# Predictions of a model fitted to DFT for real and hypothetical materials (not first-principles results)

Calculations on Cs₂Sb₄O₇ (space group P2₁/c, monoclinic) with ML-r²SCAN+rVV10 yield a distance to the next valence band of 0.006 eV.

Calculations on the MgS–In₀.₆₈₇₅Al₀.₃₁₂₅As₀.₅P₀.₅ heterointerface grown on GaAs(001) with ML-HSE06 + spin-orbit coupling yield an estimated first layer's gap of 4.54 eV.

Calculations on InSn2Sb (space group R3m) with ML-r²SCAN+rVV10 yield a reflectance (450 nm) of 64.5 %.

Calculations on Y₂Ir₇Sr₃ (space group R-3m, rhombohedral) with ML-r2SCAN yield a resistivity times mean free path along best axis of 23.6 ×10⁻¹⁶ Ω m².

With ML-r2SCAN, we obtain for V₂Mg₂S₇ (space group C2/m, monoclinic) (at 300 K) a median speed (heat carriers) of 2.59 km/s.

With ML-r2SCAN, we obtain for Rb₄SiO₄ (rubidium orthosilicate) (space group P-1, triclinic) (at 300 K) a lattice thermal conductivity (c) of 0.67 W/(m K).

With ML-r2SCAN, we obtain for Nb₆Hf₆SbPC₁₀ (space group Cm, monoclinic) a plasmonic quality −ε1/ε2 at 633 nm of 0.02.

With ML-r²SCAN+rVV10, we obtain for RaAg2SiTe2Se2 (space group C2) a vibrational free energy (200 K) of -19.3 meV/atom.